Machine-learning estimates, not calculations

* ferroelectric orthorhombic HfO2, Ti_Hf-Ta_Hf complex: ML-HSE06 binding energy Eb ((Ta_Hf–Ti_Hf)^{+2} from Ta_Hf^{+1} + Ti_Hf^{+1}, positive means attraction) 0.03 eV
* 4H-SiC in #186, F_i-Au_C complex: ML-estimated HSE06 (remark: shallow levels aren't counted) (+1/0) charge transition level above the VBM 0.92 eV